Calculated results with some random noise added

We ran approximate HSE06 on the Ca_Al-Si_Al complex in α-Al2O3 and found that its binding energy (positive if they attract) (Ca_Al(0) + Si_Al(+1) → Ca_Al–Si_Al(+1)) is 0.38 eV.